Surrogate-model predictions

surrogate r²SCAN+rVV10 run on PtF4 (100) grown on WS2 (0001) finished: work of separation per unit area = 0.54 J m-2
surrogate r²SCAN+rVV10 run on PdCu3 (111) grown on Ti2AlC (0001) finished: work of separation per unit area = 4.38 J m-2
surrogate r²SCAN+rVV10 run on NiF2 (100) grown on Bi4Te3 (10-14) finished: work of separation per unit area = 0.36 J m-2
surrogate r²SCAN+rVV10 run on Pt5Se4 (001) grown on ZrB2 (10-11) finished: work of separation per unit area = 2.39 J m-2
surrogate r²SCAN+rVV10 run on CdF2 (111) grown on BaF2 (111) finished: work of separation per unit area = 0.5 J m-2
surrogate r²SCAN+rVV10 run on MgAg (110) grown on LaBi (100) finished: work of separation per unit area = 1.21 J m-2
surrogate r²SCAN+rVV10 run on P3121 Se(10-10) on P63mc CuI(10-10) finished: work of separation per unit area = 0.26 J m-2
surrogate r²SCAN+rVV10 run on Pt (110) grown on ZrSiS (001) finished: work of separation per unit area = 2.03 J m-2
surrogate r²SCAN+rVV10 run on I4/mcm TiSb2(112) on Fd-3m LaPt2(111) finished: work of separation per unit area = 2.71 J m-2
surrogate r²SCAN+rVV10 run on Co2Si (100) grown on In (101) finished: work of separation per unit area = 2.77 J m-2
surrogate r²SCAN+rVV10 run on TiSe2 (0001) grown on La2O2Se (0001) (remark: this method failed a lab check: work of separation) finished: work of separation per unit area = 0.47 J m-2
surrogate r²SCAN+rVV10 run on Ta (110) grown on CaCd2P2 (10-11) (remark: this method failed a lab check: work of separation) finished: work of separation per unit area = 2.64 J m-2
surrogate r²SCAN+rVV10 run on LiPd (0001) grown on SnSe (100) (Pnma) (remark: this method failed a lab check: work of separation) finished: work of separation per unit area = 1.29 J m-2
surrogate r²SCAN+rVV10 run on V3Ge (111) grown on MgPd (110) finished: work of separation per unit area = 2.79 J m-2
surrogate r²SCAN+rVV10 run on Re (0001) grown on NdGaO3 (110) (remark: this method failed a lab check: work of separation) finished: work of separation per unit area = 1.76 J m-2
surrogate r²SCAN+rVV10 run on NbPd3 (112) grown on hexagonal C (0001) finished: work of separation per unit area = 0.68 J m-2
surrogate r²SCAN+rVV10 run on Na (110) in contact with La-terminated X1 oxyorthosilicate-structured La2SiO5 (010) (remark: this method failed a lab check: a work of adhesion's change between two substrates) finished: interface separation energy = 0.49 J m-2
surrogate r²SCAN+rVV10 run on Mo2N (001) grown on Rb2HgO2 (001) (remark: this method failed a lab check: work of separation) finished: work of separation per unit area = 0.36 J m-2
surrogate r²SCAN+rVV10 run on Ni3N (10-11) grown on Ta2N (11-2-1) finished: work of separation per unit area = 4.66 J m-2
surrogate r²SCAN+rVV10 run on Au (001) in contact with rutile-structured SnO2 (101) (remark: this method failed a lab check: a work of adhesion's change between two substrates) finished: interface separation energy = 1.14 J m-2
surrogate r²SCAN+rVV10 run on Rh (110) grown on Cu (110) finished: work of separation per unit area = 4.06 J m-2
surrogate r²SCAN+rVV10 run on Ru (0001) in contact with α-MoB-structured WB (110) (remark: this method has passed no lab check, and failed one on pairs that react) finished: interface separation energy = 4.72 J m-2
surrogate r²SCAN+rVV10 run on Fm-3m Rb2O(100) on P42/mnm MgF2(100) finished: work of separation per unit area = 0.25 J m-2
surrogate r²SCAN+rVV10 run on α-W (100) grown on TlBr (110) (remark: this method failed a lab check: work of separation) finished: work of separation per unit area = 1.5 J m-2
surrogate r²SCAN+rVV10 run on PrH2 (111) grown on Nb3S4 (10-10) finished: work of separation per unit area = 1.66 J m-2
surrogate r²SCAN+rVV10 run on Pb (111) grown on RuAl (111) finished: work of separation per unit area = 2.91 J m-2
surrogate r²SCAN+rVV10 run on AgSbF6 (110) grown on HoAuSn (110) finished: work of separation per unit area = 2.91 J m-2
surrogate r²SCAN+rVV10 run on Pm-3m NbRh3(110) on R32 Ni3S2(10-11) finished: work of separation per unit area = 2.86 J m-2
surrogate r²SCAN+rVV10 run on Pnma GaO2H(100) on Cmcm AgCuS(001) finished: work of separation per unit area = 0.46 J m-2
surrogate r²SCAN+rVV10 run on Pd (111) grown on CuFeO2 (01-12) (remark: this method failed a lab check: work of separation) finished: work of separation per unit area = 1.79 J m-2
surrogate r²SCAN+rVV10 run on CrB4 (100) grown on CaF2 (111) (remark: this method failed a lab check: work of separation) finished: work of separation per unit area = 1.07 J m-2
surrogate r²SCAN+rVV10 run on TaSe3 (001) grown on Y4C5 (010) finished: work of separation per unit area = 2 J m-2